Surrogate-model predictions

With ML-r²SCAN+rVV10, we obtain for orthorhombic Ni₂Si(100) with a hexagonal MoP(10-10) overlayer an ideal work of separation of 3.4 J/m^2. With ML-r²SCAN+rVV10, we obtain for I41md TaAs(001) on R-3c AlF3(10-14) (remark: this method failed a lab check: work of separation) an ideal work of separation of 0.4 J/m^2. With ML-r²SCAN+rVV10, we obtain for orthorhombic SrZnO₂(001) with an orthorhombic BiNbO₄(010) overlayer an ideal work of separation of 0.6 J/m^2. With ML-r²SCAN+rVV10, we obtain for rhombohedral Ba₂NF(0001) with a hexagonal close-packed Os(10-10) overlayer (remark: this method failed a lab check: work of separation) an ideal work of separation of 1.3 J/m^2. With ML-r²SCAN+rVV10, we obtain for fcc Cu(111) with a Mn5Si3-type Y₅Si₃(10-10) overlayer an ideal work of separation of 2.9 J/m^2. Calculations on orthorhombic ZrSi(010) with a marcasite-type NiSb₂(010) overlayer with ML-r²SCAN+rVV10 yield an ideal work of separation of 1.3 J/m^2. Calculations on hexagonal AuSn(0001) with a tetragonal Sn(100) overlayer with ML-r²SCAN+rVV10 yield an ideal work of separation of 1.8 J/m^2. With ML-r²SCAN+rVV10, we obtain for Ba(110) on Ta-ended TaN(10−12) (tungsten carbide structure) (remark: this method has passed no lab check, and failed one on pairs that react) an ideal work of separation of 1.9 J/m^2. Calculations on tetragonal Hf₂Si(101) with a trigonal TiTe₂(0001) overlayer with ML-r²SCAN+rVV10 yield an ideal work of separation of 1.4 J/m^2. Calculations on Pnnm RuSb2(101) on Fm-3m PbS(100) with ML-r²SCAN+rVV10 yield an ideal work of separation of 0.9 J/m^2. With ML-r²SCAN+rVV10, we obtain for tetragonal YSi₂(001) with a cubic FeNi₃(100) overlayer an ideal work of separation of 4.1 J/m^2. Calculations on cubic Mg₂Sn(110) with a cubic LiBr(100) overlayer with ML-r²SCAN+rVV10 yield an ideal work of separation of 0.3 J/m^2. With ML-r²SCAN+rVV10, we obtain for orthorhombic HfSi(210) with a face-centered cubic Pt(100) overlayer an ideal work of separation of 4.9 J/m^2. Calculations on face-centered cubic Th(100) with a monoclinic CoGe(110) overlayer with ML-r²SCAN+rVV10 yield an ideal work of separation of 3.4 J/m^2. With ML-r²SCAN+rVV10, we obtain for Pm-3m CuAu3(100) on Pm-3m Ca3SnO(110) (remark: this method failed a lab check: work of separation) an ideal work of separation of 2.1 J/m^2. With ML-r²SCAN+rVV10, we obtain for orthorhombic ZrPtGe(001) with a hexagonal Ru(0001) overlayer an ideal work of separation of 4.1 J/m^2. Calculations on tetragonal RuIn₃(101) with a cubic YPt₃(110) overlayer with ML-r²SCAN+rVV10 (remark: this method failed a lab check: work of separation) yield an ideal work of separation of 3.4 J/m^2. Calculations on tetragonal Pd₄Se(100) with a body-centered cubic V(110) overlayer with ML-r²SCAN+rVV10 yield an ideal work of separation of 4.9 J/m^2. Calculations on P4/mbm YB4(001) on Im-3m Mo(100) with ML-r²SCAN+rVV10 yield an ideal work of separation of 5.4 J/m^2. With ML-r²SCAN+rVV10, we obtain for orthorhombic YGe(001) with an α-Ti₃AlC₂(0001) overlayer an ideal work of separation of 2.6 J/m^2. Calculations on orthorhombic perovskite KNbO₃(100) with a face-centered cubic Pd(100) overlayer with ML-r²SCAN+rVV10 (remark: this method failed a lab check: work of separation) yield an ideal work of separation of 0.5 J/m^2. Calculations on tetragonal Si₃Ge(110) [diamond structure (100)] with a fcc Cu(100) overlayer with ML-r²SCAN+rVV10 (remark: this method failed a lab check: work of separation) yield an ideal work of separation of 2.8 J/m^2. Calculations on palmierite-type Ba₃V₂O₈(0001) with a cubic ThN(111) overlayer with ML-r²SCAN+rVV10 (remark: this method failed a lab check: work of separation) yield an ideal work of separation of 0.9 J/m^2. Calculations on cubic ThO₂(110) with an orthorhombic InS(100) overlayer with ML-r²SCAN+rVV10 yield an ideal work of separation of 0.6 J/m^2. With ML-r²SCAN+rVV10, we obtain for trigonal Mg₄Ta₂O₉(0001) with a trigonal CaCd₂P₂(0001) overlayer an ideal work of separation of 0.8 J/m^2. With ML-r²SCAN+rVV10, we obtain for PuBr3-type DyCl₃(001) with a bct In(001) overlayer (remark: this method failed a lab check: work of separation) an ideal work of separation of 0.4 J/m^2. Calculations on hexagonal CrSb(10-10) with a hexagonal Dy(10-11) overlayer with ML-r²SCAN+rVV10 yield an ideal work of separation of 2.5 J/m^2. With ML-r²SCAN+rVV10, we obtain for CuZn(110) on HfSi2(111) (C49 structure) (remark: this method has passed no lab check, and failed one on pairs that react) an ideal work of separation of 2.6 J/m^2. Calculations on orthorhombic TiSi(001) with a cubic Cu₃Au(100) overlayer with ML-r²SCAN+rVV10 yield an ideal work of separation of 3.3 J/m^2. With ML-r²SCAN+rVV10, we obtain for tetragonal SrCu₂O₂(101) with a face-centered cubic Al(100) overlayer (remark: this method failed a lab check: work of separation) an ideal work of separation of 1.4 J/m^2. Calculations on Ni(111) in contact with TiSi₂(111) (C54 structure) with ML-r²SCAN+rVV10 (remark: this method has passed no lab check, and failed one on pairs that react) yield an ideal work of separation of 3.9 J/m^2. With ML-r²SCAN+rVV10, we obtain for cation-ordered rock-salt Li₃NbO₄(100) with an orthorhombic FeB(210) overlayer (remark: this method failed a lab check: work of separation) an ideal work of separation of 0.9 J/m^2.